Formula	Symmetry	Case	Functional	Remark	Result
Ba1 Rh9 Y2	R-3m	-	ML-r²SCAN	-	interband ε2 (3 eV) 14.4
Ge3 N4 Zn3	I2_12_12_1	-	ML-r²SCAN	-	largest clamped film e31f 0.37 C/m²
Ba2 Br1 H3	Pmc2_1	-	ML-r²SCAN shifted to the HSE06 gap	-	efficiency of an ideal solar cell 0.5 μm thick by direct absorption 0.1 %
amorphous Hf86Ba14 oxide	-	-	ML-r²SCAN+rVV10	a learned potential made the glass	mean coordination of the cations 6.52
Ge3 Ir5 La2	Ibam	-	ML-r²SCAN	-	cohesive energy with spin-orbit coupling 5.84 eV/atom
Sc2Ni3Ge2	Pbam	-	ML-r²SCAN	-	volume 14.6 Å³/atom
C7H10O5	P1	-	ML-r²SCAN	-	density 1.55 g/cm³
scandium orthovanadate	I4_1/a	point defect Hf(V)	ML-r²SCAN, against HSE06's band edges	-	defect's deepest level, from the nearer band edge 1.04 eV
In1 Si2 Zr6	P-62m	-	ML-r²SCAN	-	unscreened plasma energy of free electrons 2.85 eV
Hf3 Sn1 V4	P6_3/mcm	-	ML-r²SCAN	-	bulk over shear modulus 2.52
Ga1 Mo6 Ru1	Pm-3	-	ML-r²SCAN	-	interband ε2 (3 eV) 23.8
OsB2 (110) (ruthenium diboride structure) with a Ti (0001) overlayer	-	-	ML-r²SCAN+rVV10	this method failed a lab check	work of adhesion (at most twice the metal's surface energy) 5.0 J/m²
Ca1 Co1 O8 Se2	R-3	-	ML-r²SCAN+U	-	magnon bandwidth 0.63 meV
Ga2 La6 Nb1	P-62m	-	ML-r²SCAN	-	wavelength (dip in reflectance) 573 nm
Bi3 Cd2 Ge1 O16 Sb3	P6_4	-	ML-r²SCAN + spin-orbit coupling	-	conduction spin splitting 3.9 meV
Ba2 Ge5 N8	Pmn2_1	-	ML-r²SCAN	-	highest polar longitudinal frequency 926 cm-1